# Approximate values from a learned model for known or invented materials (not first-principles results)

Calculations on B12H8N4S4Be in C2/c with ML-HSE06 hybrid DFT yield an estimated band gap of 3.8 eV.
Calculations on P6/mmm LaCu2(0001) on Fm-3m SrO(100), fit 2 with ML-r2SCAN+rVV10 with HSE06 band edges (remark: this method failed a lab check) yield an electron barrier of 1.7 eV.
Calculations on a film of tetragonal AgInSe₂ (110) on orthorhombic CrB₄ (001) with ML-r2SCAN+rVV10 (remark: this method failed a lab check) yield a work of separation of 1.6 J/m².
Calculations on substitutional C on the Y site in BaYCuTe₃ in No. 63 (in the growth that favours it most) with ML-r2SCAN+rVV10 with HSE06 band edges (remark: further charges may be stable) yield a formation energy with Fermi level in mid gap of 3.3 eV.
With ML-r2SCAN, quasi-harmonic to first order, we obtain for Ti₂Sn₂N in No. 164 a mean linear thermal expansion at 300 K by r2SCAN of 11 10⁻⁶/K.
Calculations on Ti₀.₃Si₀.₇O₂ deposited on GaAs with ML-r2SCAN with hybrid band edges (remark: a learned potential made the glass; this method failed a lab check) yield an electron barrier of 1.9 eV.
With an ML model of a dielectric-dependent hybrid+SOC, we obtain for the interface of Ba₀.₅Ca₀.₅Hf₀.₂₅Ti₀.₇₅O₃ with KTaO₃, coherently strained to (001)-oriented Ba₀.₅Pb₀.₅TiO₃ (remark: this method failed a lab check) a hole barrier from the first layer into the second of 0.2 eV.
Calculations on substitutional Cr on the Ga site in ordered Ga₀.₂Al₀.₈P in No. 44 with ML-HSE06 hybrid DFT (remark: further charges may be stable) yield a transition level above valence band (0/-1) of 1.3 eV.
Calculations on Cmcm YSi(111) on I4/mcm BaTe2(100) with ML-r2SCAN+rVV10 with HSE06 band edges (remark: this method failed a lab check) yield an electron barrier of 0.7 eV.
Calculations on Fm-3m Cu(100) on I222 Ag2BaSnS4(001) with ML-r2SCAN+rVV10 with HSE06 band edges (remark: this method failed a lab check) yield an electron barrier of 0.8 eV.
Calculations on the As (0001)/ML PtS₂ junction with ML-r2SCAN+rVV10 yield a unrelaxed work of separation of 0.3 J/m².
Calculations on C5H6BrClAs4 in C2/c with ML-r2SCAN+rVV10 yield a mean electron mass of 1.7 electron masses.